Surrogate-model predictions

When Ag occupying one Hf site next to an extra Be atom between lattice sites in monoclinic HfO2 (space group P21/c) is calculated with ML-predicted HSE06 (remark: shallow levels aren't counted), the +2/+1 level relative to the VBM is 0.28 eV.